Machine-learning estimates, not calculations

ML-estimated r2SCAN+rVV10 gives La2BiO2(103)/DyH2(111) a work of separation of 1.1 J/m².
ML-estimated r2SCAN+rVV10 gives AgGaS2(110)/Ca3VN3(001) a work of separation of 1.6 J/m².
ML-estimated r2SCAN+rVV10 predicts that lithiophosphate-structured Li3PO4(010) covered by Ag(001) (remark: this method failed a lab check: a work of adhesion's change between two substrates) has a work of separation of 0.5 J/m².
ML-estimated r2SCAN+rVV10 predicts that NbRh3(100)/Cu2GeSe3(010) (remark: this method failed a lab check: work of separation) has a work of separation of 2.7 J/m².
ML-estimated r2SCAN+rVV10 predicts that SrSi6N8(100)/AlTaO4(010) has a work of separation of 2.9 J/m².
ML-estimated r2SCAN+rVV10 gives Pm-3m BaZrO3(100) on P3121 Se(10-10) a work of separation of 0.5 J/m².
ML-estimated r2SCAN+rVV10 gives SrMg2N2(10-11)/NaLuS2(10-14) a work of separation of 0.7 J/m².
ML-estimated r2SCAN+rVV10 predicts that Al(100)/AlP(110) (remark: this method failed a lab check: work of separation) has a work of separation of 1.2 J/m².
ML-estimated r2SCAN+rVV10 predicts that TmIn3(111)/SnSe2(0001) (remark: this method failed a lab check: work of separation) has a work of separation of 1.1 J/m².
ML-estimated r2SCAN+rVV10 predicts that Cd(0001)/Y5Si3(10-10) has a work of separation of 1.9 J/m².
ML-estimated r2SCAN+rVV10 predicts that Pm-3m HoRh(110) on Fddd Ag2SO4(011) (remark: this method failed a lab check: work of separation) has a work of separation of 2.5 J/m².
ML-estimated r2SCAN+rVV10 predicts that MoN-terminated δ-MoN-structured MoN(11−20) covered by RuAl(110) (remark: this method has passed no lab check, and failed one on pairs that react) has a work of separation of 3.8 J/m².